Predictions of a model fitted to DFT for materials that may not exist (not simulated directly):

[ML-r2SCAN+rVV10] Mg₃ZnBr₈ (magnesium zinc bromide) (P1, No. 1): E_f = -1.50 eV atom⁻¹
[ML-r2SCAN] AuCu deposited on ZnO(0001̄): interface energy per unit area = 1.12 J/m^2
[ML-r2SCAN+rVV10] Ba₂SiSe₄ (113̄) surface (P2₁/c, No. 14): VBM depth below vacuum = 4.75 eV
[ML-r2SCAN] KCaAsTe₃ (P2₁/c, No. 14): bulk elastic modulus = 18.1 GPa
[ML-r2SCAN] CsRb₂Ta₃O₆(BO₃)₂ (Amm2, No. 38): bulk elastic modulus = 148 GPa
[ML-r2SCAN] La₂TiH₆ (lanthanum titanium hydride) (P3m1, No. 156), (112̄0)-oriented surface: surface energy = 0.99 J/m^2
[ML-r2SCAN] Cd₃BeS₄ (cadmium beryllium sulfide) (I4̄2m, No. 121): average LTC at 300 K excluding isotope scattering, from r2SCAN Boltzmann transport calculations = 7.1 W/(m K)
[ML-r2SCAN] Nb₅₃P₁₇N₃₀ glass (remark: a learned potential made the glass; the modulus is about 15% above a fully relaxed glass's): modulus of elasticity in tension = 196 GPa
[ML-r2SCAN] Th-Fe-Sn compound ThFeSn (F4̄3m, No. 216), paired Sn-on-Fe and Fe-on-Sn antisites, charge: 0: total energy change on exchanging the positions of two nearby atoms = 1.63 eV
[ML-r2SCAN] Zr₀.₉₂La₀.₀₈O₀.₅₈₆N₀.₉₁₆ glass (remark: a learned potential made the glass): low-frequency dielectric constant = 30.0
[ML-r2SCAN] Si₀.₉₄Sc₀.₀₆O₁.₇₁₆N₀.₁₇ glass (remark: a learned potential made the glass): energy of formation per atom = -2.74 eV atom⁻¹
[ML-r2SCAN+rVV10] 36.1Al₂O₃·43.5SiO₂·20.4BaO glass (remark: a learned potential made the glass): density ρ = 3.20 g/cm^3
[ML-r2SCAN with HSE06 band edges] TbSF (P4/nmm, No. 129), As-for-S substitution, growth conditions most conducive to defect formation (remark: further charges may be stable): defect formation energy at mid-gap = 1.20 eV
[ML-r2SCAN+rVV10 with HSE06 band edges] hexagonal Na₃P(101̄0) grown on cubic PbSe(111): VBM of Na₃P relative to PbSe = -0.15 eV
[an ML model of the study of a defect (r2SCAN, against HSE06's band edges)] TbTaO4 (Pnna), interstitial Au (remark: further charges may be stable): defect formation energy for a midgap Fermi level, minimized over the allowed atomic chemical potentials = 4.47 eV
[ML-r2SCAN] Hf₀.₅₉Al₀.₂₉Ba₀.₁₂O₁.₀₇₆N₀.₄₃₉ glass (remark: a learned potential made the glass): low-frequency dielectric constant = 16.7